However they are worded, all statements below give machine-learned estimates of the named method's results, not calculations or measurements. Some random noise has been added.

For a system consisting of a bromine–sodium defect pair (Br(Si)–Na(i)) in diamond cubic Si, the ML-predicted HSE06 binding energy (positive if they attract) (between neutral defects) is about 1.6 eV.
With ML-predicted HSE06, the pair binding energy (positive means attraction) for neutral defects for Fe on Ge's site next to Se on Ge's site in zinc-blende SiGe (F-43m, an ordered alloy) is 1.87 eV.
In the case of interstitial Ti trapped by a single Te4V defect in α-Ge, the sequential binding energy (energy with which the preformed neutral cluster holds one further neutral interstitial) from ML-predicted HSE06 is about 1.1 eV.
Density functional theory with ML-predicted HSE06 puts the binding energy (positive if they attract) (between neutral defects) for Zn on Si's site next to Zr on Si's site in diamond cubic Si (Fd-3m) at about 1.3 eV.
The pair binding energy for neutral defects (positive means attraction) obtained with ML-predicted HSE06 for a B–Cu defect pair (B(Ge)–Cu(i)) in Ge is 1.1 eV.
With the ML-predicted HSE06 functional, the neutral-interstitial binding energy for an interstitial Ag atom bound to the Be3V cluster in Si works out to about 3.6 eV.
With exchange and correlation described by ML-predicted HSE06, the association energy for neutral defects (positive means attraction) for the Nb-Zr pair (Nb_Si–Zr_Si) in Si is 2.5 eV.
With the ML-predicted HSE06 functional, the interstitial-to-cluster binding energy for the defect in α-germanium made by adding a single W interstitial to a cluster of three B substituted next to a vacancy (remark: all defects neutral) works out to about 5.2 eV.
Applied to the vacancy-dopant cluster C3InV in diamond cubic Si (Fd-3m), ML-predicted HSE06 gives the cluster binding energy (isolated neutral vacancy and dopants minus the neutral cluster) as 2.7 eV.
Our ML-predicted HSE06 estimate of the capture energy (drop in energy on adding one neutral interstitial to the neutral cluster) for the defect in diamond-cubic Ge made by adding the B interstitial to a vacant site bordered by one Si in substitutional positions is about 6.13 eV.
According to ML-predicted HSE06, the attachment energy (one extra neutral interstitial joining a neutral cluster, positive if bound) for Sc at an interstitial site held at the Ge2V cluster in diamond cubic Si (Fd-3m) equals about 3.2 eV.
Here the total binding energy (fully separated minus clustered, neutral charge states throughout) for the BeZnV complex in diamond cubic silicon is given by ML-predicted HSE06 as 3.54 eV.
